Hg2Ti4TaHf2N (Amm2, orthorhombic)
functional: ML-r²SCAN
mean linear thermal expansion at 300 K: 7.7 ppm/K

Ga2Sr3O6 (Cmce, orthorhombic)
functional: ML-r²SCAN
mean linear thermal expansion at 300 K: 11.6 ppm/K

Ru5Ga3Al6MnSr3 (P1, triclinic)
functional: ML-r²SCAN
mean linear thermal expansion at 300 K: 9.9 ppm/K

Zn2Al2Be2As5P5 (P21, monoclinic)
functional: ML-r2SCAN, quasi-harmonic to first order
mean linear thermal expansion at 300 K by r2SCAN: 5.7 10⁻⁶/K

BeBaSi (P4/nmm, tetragonal)
functional: ML-r2SCAN, quasi-harmonic to first order
mean linear thermal expansion at 300 K by r2SCAN: 15.4 10⁻⁶/K

Ru2Ir3Ca20O30 (R-3c, rhombohedral)
functional: ML-r²SCAN
mean linear thermal expansion at 300 K: 11.0 ppm/K

In3Ti2Al18 (Fd-3m)
functional: ML-r²SCAN
mean linear thermal expansion at 300 K: 15.0 ppm/K

Fe11Po4Os3 (R-3m, rhombohedral)
functional: ML-r2SCAN, quasi-harmonic to first order
mean linear thermal expansion at 300 K by r2SCAN: 12.9 10⁻⁶/K

STi3Se6 (C2/m, monoclinic)
functional: ML-r2SCAN, quasi-harmonic to first order
mean linear thermal expansion at 300 K by r2SCAN: 19.3 10⁻⁶/K

La2N2Te (C2/c)
functional: ML-r2SCAN, quasi-harmonic to first order
mean linear thermal expansion at 300 K by r2SCAN: 11.0 10⁻⁶/K

Mo3Se2O4 (P1, triclinic)
functional: ML-r2SCAN+rVV10
mean linear thermal expansion at 300 K: 6.2 ppm/K

CrRu3 (Pm-3m)
functional: ML-r²SCAN
mean linear thermal expansion at 300 K: 8.8 ppm/K

Gd2YGaTe3Se3 (P1)
functional: ML-r2SCAN, quasi-harmonic to first order
mean linear thermal expansion at 300 K by r2SCAN: 11.1 10⁻⁶/K

Al3Au2N2 (P63/mmc)
functional: ML-r2SCAN, quasi-harmonic to first order
mean linear thermal expansion at 300 K by r2SCAN: 8.7 10⁻⁶/K

Ga2ZnHf (I-43m, cubic)
functional: ML-r2SCAN, quasi-harmonic to first order
mean linear thermal expansion at 300 K by r2SCAN: 14.0 10⁻⁶/K

PtHg3Mg8S12 (P1, triclinic)
functional: ML-r2SCAN, quasi-harmonic to first order
mean linear thermal expansion at 300 K by r2SCAN: 5.3 10⁻⁶/K